# Surrogate-model predictions for real and hypothetical materials (not first-principles results)

formula & symmetry & theory & single-crystal elastic constant C13 [GPa] \\
\hline
AuPt2PdZn4Ca2 & R-3m & ML-r²SCAN & 77 \\
GaBN2 & P21 & ML-r²SCAN & 96 \\